ML-r²SCAN+rVV10 predicts that HgCdZn2Se4 [I-42m] (at 300 K) has a coherences' conductivity κ_C as a percentage of total lattice thermal conductivity of 5.4. ML-HSE06 + SOC predicts that In0.1875Al0.4375Ga0.375N/GaN on GaN(10−10) has an estimated band gap of In0.1875Al0.4375Ga0.375N of 3.34 eV. ML-r²SCAN + SOC gives AgCdSeCl [Pmma] a valence-band spin-splitting energy of 0.00 meV. ML-r²SCAN predicts that W2B [C2/m, #12] has a lowest principal unscreened plasma frequency of 5.11 eV.